Machine-learning estimates, not calculations

R-3m MoB2(10-14) on Fddd RuAl2(001) was studied in estimated r²SCAN+rVV10 (remark: this method failed a lab check: work of separation), where its work of separation per unit area equals 3.1 J m-2.
P-6m2 NbN(10-10) on I-42m Cu2CdSnTe4(001) was studied in estimated r²SCAN+rVV10 (remark: this method failed a lab check: work of separation), where its work of separation per unit area equals 0.6 J m-2.
Within estimated r²SCAN+rVV10, P42/mnm TaO2(101) on Cmmm Nb5B6(010) is found to have a work of separation per unit area of 3.1 J m-2.
Within estimated r²SCAN+rVV10, Ti2InN(10-10)/Mo2GaC(10-12) is found to have a work of separation per unit area of 3.3 J m-2.
In(110)/CaMg2As2(0001) was studied in estimated r²SCAN+rVV10 (remark: this method failed a lab check: work of separation), where its work of separation per unit area equals 0.7 J m-2.
Within estimated r²SCAN+rVV10, Zr3O(0001)/Bi2Se3(0001) (remark: this method failed a lab check: work of separation) is found to have a work of separation per unit area of 2.6 J m-2.
Within estimated r²SCAN+rVV10, AlSb(111)B/ZnTe(111)B is found to have a work of separation per unit area of 0.7 J m-2.
Within estimated r²SCAN+rVV10, Au(111)/BiSe2(100) (remark: this method failed a lab check: work of separation) is found to have a work of separation per unit area of 0.8 J m-2.
RhTe(10-10)/YSe(100) was studied in estimated r²SCAN+rVV10, where its work of separation per unit area equals 1.3 J m-2.
Within estimated r²SCAN+rVV10, Ta(110)/Na3As(0001) (remark: this method failed a lab check: work of separation) is found to have a work of separation per unit area of 1.2 J m-2.
Zn(0001) on RuO2(101) was studied in estimated r²SCAN+rVV10 (remark: this method has passed no lab check, and failed one on pairs that react), where its interface separation energy equals 1.6 J m-2.
Nb4O5(100)/CrB(111) was studied in estimated r²SCAN+rVV10, where its work of separation per unit area equals 3.5 J m-2.